These calculated values have been blurred a little, so none is exact

[approximate HSE06] wurtzite GaN, nearest-neighbour configuration of In occupying one Ga site and Mn occupying one Ga site: complex binding energy with E_F at the valence band's top = 0.19 eV
[approximate HSE06] silicon, single Si vacancy directly beside an extra Li atom between lattice sites (remark: the atom fills the vacancy): binding energy in the neutral charge state = 1.81 eV
[approximate HSE06] HfZrO4 (Pc), complex of substitutional Ta on the Hf site and a single Zr vacancy at nearest-neighbour separation, an ordered alloy (remark: Ta_Hf–v_Zr can rearrange into a lower defect; v_Zr can rearrange into a lower defect): complex binding energy, Ta_Hf(+1) + v_Zr(-4) → Ta_Hf–v_Zr(-3) = 0.73 eV
[approximate HSE06] 3C-SiC (F-43m), N in place of one C atom paired with a N_C substitution: charge-neutral pair binding energy = -0.41 eV